{"formula": "Pt3AuPb4", "sg": "P-3m1", "case": "(10-10) surface", "xc": "ML-DFT-r2SCAN", "electron work function [eV]": 4.0}